The ML-estimated band gap energy of B2IBrO2 is on the order of 5.00 eV.
The ML-estimated melting point of Ga3Gd is on the order of 1400 kelvins.
The ML-estimated volume per atom of La2Lu4SrTi3O16 is on the order of 12.26 Å³.
The ML-estimated melting point of CoZn2 is on the order of 1000 kelvins.